Machine-learning estimates, not calculations

Task: estimate the surrogate HSE06 result for a P_O-Re_Ga pair in β-gallium oxide [No. 12] (remark: shallow levels aren't counted).
Answer: acceptor ionization energy (-1/0) 3.96 eV

Q: What does ML-HSE06 give for a B_Hf-Mg_Hf pair in m-hafnium oxide (remark: shallow levels aren't counted)?
A: The acceptor ionization energy (-1/0) is 1.11 eV.

Task: estimate the ML-estimated HSE06 result for a Sb_In-Sb_In pair in indium phosphide (remark: shallow levels aren't counted).
Answer: trap level E_t − E_v (+3/+4) 0.23 eV

Q: What does surrogate HSE06 give for Si on As's site next to interstitial Ni in zinc-blende GaAs [F-43m] (remark: shallow levels aren't counted)?
A: The trap level E_t − E_v (0/+1) is 0.38 eV.

Q: What does surrogate HSE06 give for a P_C-N_i pair in cubic diamond (carbon) (remark: shallow levels aren't counted)?
A: The acceptor ionization energy (-1/0) is 5.1 eV.

Q: What does ML-predicted HSE06 give for a La_Hf-Ta_Zr pair in ordered Hf0.5Zr0.5O2 [No. 7] (an ordered alloy) (remark: shallow levels aren't counted)?
A: The trap level E_t − E_v (+1/+2) is 0.47 eV.

Task: estimate the ML-HSE06 result for Sc on Si's site next to a vacancy of N in β-Si3N4 [P63/m] (remark: shallow levels aren't counted).
Answer: acceptor ionization energy (-1/0) 3.3 eV

Q: What does estimated HSE06 give for a La_Ga-Sr_Ga pair in gallium nitride (remark: shallow levels aren't counted)?
A: The trap level E_t − E_v (0/+1) is 0.38 eV.

Q: What does ML-HSE06 give for Cl on C's site next to interstitial N in 3C-SiC [F-43m] (remark: shallow levels aren't counted)?
A: The trap level E_t − E_v (0/+1) is 2.03 eV.

Q: What does surrogate HSE06 give for a Re_Mo-F_i pair in 2H-molybdenum disulfide (remark: shallow levels aren't counted)?
A: The acceptor ionization energy (-1/0) is 1.37 eV.

Q: What does ML-HSE06 give for Ti on Al's site next to interstitial Be in wurtzite AlN [P63mc] (remark: shallow levels aren't counted)?
A: The acceptor ionization energy (-1/0) is 4.93 eV.

Task: estimate the surrogate HSE06 result for Be on Si's site next to Mn on Zr's site in ZrSiO4 [I41/amd] (remark: shallow levels aren't counted).
Answer: trap level E_t − E_v (+1/+2) 0.27 eV

Task: estimate the ML-estimated HSE06 result for P on O's site next to S on O's site in alpha-quartz SiO2 [P3221] (remark: shallow levels aren't counted).
Answer: trap level E_t − E_v (+1/+2) 1.47 eV

Q: What does ML-estimated HSE06 give for C on O's site next to O on Al's site in alpha-Al2O3 [R-3c] (remark: shallow levels aren't counted)?
A: The trap level E_t − E_v (0/+1) is 3.6 eV.

Task: estimate the ML-predicted HSE06 result for a Ge_W-Na_W pair in 2H-tungsten diselenide (remark: shallow levels aren't counted).
Answer: trap level E_t − E_v (-2/-1) 0.75 eV

Q: What does ML-estimated HSE06 give for a V_As-F_i pair in c-boron arsenide (remark: shallow levels aren't counted)?
A: The acceptor ionization energy (-1/0) is 1.39 eV.

Q: What does ML-predicted HSE06 give for a C_O-Cr_i pair in baddeleyite (zirconia) (remark: shallow levels aren't counted)?
A: The trap level E_t − E_v (+2/+4) is 2.43 eV.

Q: What does ML-estimated HSE06 give for a Fe_Al-Zn_La pair in rhombohedral perovskite lanthanum aluminate (remark: shallow levels aren't counted)?
A: The trap level E_t − E_v (+2/+3) is 0.08 eV.

Q: What does ML-estimated HSE06 give for a pair made of a missing O atom and an interstitial vanadium atom in argutite (germanium dioxide) (remark: shallow levels aren't counted)?
A: The trap level E_t − E_v (+2/+3) is 1.86 eV.

Task: estimate the surrogate HSE06 result for a Ca_In-Cu_Ga pair in CuAu-I ordered In0.5Ga0.5As [No. 115] (an ordered alloy) (remark: shallow levels aren't counted).
Answer: acceptor ionization energy (-1/0) 0.09 eV

Task: estimate the surrogate HSE06 result for a Mo_La-Se_O pair in A-lanthanum oxide (remark: shallow levels aren't counted).
Answer: acceptor ionization energy (-1/0) 4.21 eV

Q: What does estimated HSE06 give for As on O's site next to interstitial vanadium (V, which isn't a vacancy) in bixbyite In2O3 [Ia-3] (remark: shallow levels aren't counted)?
A: The trap level E_t − E_v (+4/+6) is 0.83 eV.

Task: estimate the ML-predicted HSE06 result for a Ge_Be-Cu_i pair in bromellite (beryllium oxide) (remark: shallow levels aren't counted).
Answer: trap level E_t − E_v (+3/+4) 1.67 eV

Task: estimate the ML-HSE06 result for a Hf_Sr-Mn_i pair in antiferrodistortive strontium titanate (remark: shallow levels aren't counted).
Answer: trap level E_t − E_v (+1/+2) 3.1 eV